Machine-learning estimates, not calculations

[estimated r2SCAN+rVV10] MgO2H2(0001)/GdAlO3(110) interface: interfacial work of separation = 1.4 J/m²
[estimated r2SCAN+rVV10] YB2(10-11)/Nb2GaC(0001) interface: interfacial work of separation = 3.7 J/m²
[estimated r2SCAN+rVV10] R-3c GaF3(01-12) on F-43m BeS(110): interfacial work of separation = 0.9 J/m²
[estimated r2SCAN+rVV10] CdCN2(01-12)/cubic GeTe(110) interface: interfacial work of separation = 0.4 J/m²
[estimated r2SCAN+rVV10] YB2(10-11)/Tm(0001) interface: interfacial work of separation = 2.7 J/m²
[estimated r2SCAN+rVV10] interface between CuAu(101) and anti-CdI2-structured Ta2C(0001) (remark: this method has passed no lab check, and failed one on pairs that react): interfacial work of separation = 4.1 J/m²
[estimated r2SCAN+rVV10] HfRu(110)/Zr5Ge3(10-10) interface: interfacial work of separation = 4.1 J/m²
[estimated r2SCAN+rVV10] TiN(100)/NdPO4(001) interface (remark: this method failed a lab check: work of separation): interfacial work of separation = 1.2 J/m²
[estimated r2SCAN+rVV10] PdTe2(0001)/Nb3Au(111) interface: interfacial work of separation = 3 J/m²
[estimated r2SCAN+rVV10] P4/mmm MnPt(101) on P6/mmm La10Si8O3(10-10): interfacial work of separation = 2.5 J/m²
[estimated r2SCAN+rVV10] GdSb(100)/trigonal SiO2(01-11) interface (remark: this method failed a lab check: work of separation): interfacial work of separation = 1.5 J/m²
[estimated r2SCAN+rVV10] Pt(110)/LaYO3(100) interface (remark: this method failed a lab check: work of separation): interfacial work of separation = 1.9 J/m²
[estimated r2SCAN+rVV10] Ti(0001)/V3Si(111) interface: interfacial work of separation = 4.4 J/m²
[estimated r2SCAN+rVV10] Fe2B(001)/V(111) interface: interfacial work of separation = 5.4 J/m²
[estimated r2SCAN+rVV10] interface between Nb(110) and N-ended TaN(10−12) (tungsten carbide type) (remark: this method has passed no lab check, and failed one on pairs that react): interfacial work of separation = 3.8 J/m²
[estimated r2SCAN+rVV10] Nd(0001)/SnSe(100) (Pnma) interface (remark: this method failed a lab check: work of separation): interfacial work of separation = 1.8 J/m²